Ba2Mg2As2S (I4/mmm, no. 139) / ML-r2SCAN+rVV10 / valence-band hole effective mass: 0.6 m₀
Ca16PdSi7O32 (Cm, no. 8) / ML-r²SCAN / valence-band hole effective mass: 14 m₀
BaNa12CdBr16 (C2, no. 5) / ML-r2SCAN+rVV10 / valence-band hole effective mass: 4 m₀
Sr2ZnSiS5 (Pbca) / ML-r2SCAN+rVV10 / valence-band hole effective mass: 2.6 m₀